Estimates, from a fitted model

ML-estimated enthalpy of formation [eV per atom]
Ag3PSe3, -0.15
CsBi2F7, -2.52
Rb5O9, -1.00
Se3N2O14, -0.44
Cs6Zn9Cu3TeS18, -0.97
Ga3O4 [Fd-3m], -2.20
GdAu3, -0.62
Cs11Gd3ReF24, -3.29